Approximate values from a learned model for real and hypothetical materials (not calculations).

We ran an ML model of a dielectric-dependent hybrid with spin–orbit coupling on a CaSnO3/SrSnO3 heterostructure grown on PbTiO3(001) (remark: this method failed a lab check) and found that its CBO (SrSnO3 − CaSnO3) is -0.44 eV.
When amorphous C51Fe34Sc8Ir7 at 3.048 g/cm³ is calculated with ML-r2SCAN+rVV10 (remark: a learned potential made the glass), the elastic modulus is 370 GPa.
We ran ML-r2SCAN on Hf4MnZn3 [No. 166] and found that its plasma energy is 2.83 eV.
We ran ML-r2SCAN on a neutral nitrogen vacancy in Ca5N6Ti2 [No. 12] (N-rich) and found that its defect formation enthalpy ΔHf is 3.49 eV.